Output of a DFT surrogate for materials that may not exist (not first-principles results)

[ML-r2SCAN+rVV10] Ge2TeS2 [Cc], at T = 300 K: coherences' conductivity κC as a percentage of total lattice thermal conductivity = 14.7
[ML-r2SCAN] magnesium nickel nitride (Mg2NiN2) [I4/mmm], at T = 300 K: coherences' conductivity κC as a percentage of total lattice thermal conductivity = 0.9